CdZnTlNaTe4 (Cm, monoclinic)
functional: ML-r²SCAN+rVV10
hole effective mass: 0.6 m_e

NH4NaLi2S2O8 (C2, monoclinic)
functional: ML-DFT (r2SCAN)
hole effective mass: 18 m_e